Approximate values from a learned model for materials that may not exist

ML-r2SCAN meta-GGA run on Mg3Ga2P4 (space group C2/c), at 300 K finished: C_V per unit volume = 1.90 MJ/(m³ K)
ML-r2SCAN meta-GGA run on cubic MgTi2Al2InAu18 (space group P-43m) finished: average interband contribution to Im(ε) in the 800–2500 nm range = 50.1
ML-r2SCAN+rVV10 run on amorphous Si83Co17 oxynitride with 64% N (remark: a learned potential made the glass) finished: mean number of nearest neighbours around a cation = 4.11
ML-r2SCAN meta-GGA run on cubic Ti4SnSb3 (space group Pm-3m), neutral V_Ti, Ti-rich finished: change in total magnetization = 0.05 Bohr magnetons
ML-r2SCAN+U run on triclinic Be3Al12Ni5N4O36 (space group P-1) finished: θ_D = 808 K
ML-r2SCAN meta-GGA run on monoclinic Ta3V2Pd2Rh3Au5 (space group Pm) finished: absorptive part of the interband relative permittivity at 0.75 eV = 43.3
ML-r2SCAN meta-GGA run on orthorhombic MnIrP (space group Pnma) finished: lowest plasma frequency ω_p = 2.40 eV
ML-r2SCAN meta-GGA run on Hf2Pd3Ga4 (space group P-1) finished: ε_1 at 633 nm = -0.8
ML-r2SCAN shifted to the HSE06 gap run on CaKGaF6 (space group P42nm) finished: predicted absorption edge offset above E_g = 0.385 eV
ML-r2SCAN shifted to the HSE06 gap run on monoclinic Gd2SO2 (space group P2/c) finished: photovoltaic efficiency limit of a 0.5 μm film from direct optical transitions = 0.0 %
ML-r2SCAN meta-GGA run on hexagonal Co2PtGe6 (space group P6/mmm) finished: absorptive part of the interband relative permittivity at 5 eV = 11.9
ML-r2SCAN meta-GGA run on Mg3In12Ni11IrRh3 (space group Pm) finished: crystal density = 9.07 g/cm^3